Machine-learning estimates, not calculations

compound & space group & system & method & result \\
\hline
hafnium oxide (HfO$_2$) & Pca2$_1$, No. 29 & Cu-Na pair (CuHf–NaHf) & surrogate HSE & binding energy (positive if they attract) (Cu_Hf(-1) + Na_Hf(-3) → Cu_Hf–Na_Hf(-4)) 0.37 eV \\
3C-SiC & F-43m & Be on Si's site next to vanadium (V, which isn't a vacancy) on C's site & estimated HSE & binding energy (positive if they attract) (Be_Si(-2) + vanadium_C(+1) → Be_Si–vanadium_C(-1)) 2.47 eV \\
monoclinic zirconia & P2$_1$/c, No. 14 & Ga-P pair (GaZr–PZr) & ML-estimated HSE & binding energy (positive if they attract) (Ga_Zr(-1) + P_Zr(-1) → Ga_Zr–P_Zr(-2)) 0.26 eV \\